Output of a DFT surrogate for real and hypothetical materials (not calculations)

ML-r²SCAN+rVV10 with HSE06 band edges gives Pm-3m LuPd(110) on R-3c LaAlO3(0001), fit 3 (remark: this method failed a lab check) a φBn of 0.76 eV.
ML-r2SCAN meta-GGA gives MnCoBi2Au10 (P4/mmm) a plasma energy of 4.63 eV.
ML-r2SCAN meta-GGA predicts that the (0001) surface of Li4InGa2 (R-3m) has a surface energy per unit area of 0.54 J/m2.
ML-r²SCAN+D4 predicts that Li4Be2P2Se (P-3m1) has a bulk modulus of 55 GPa.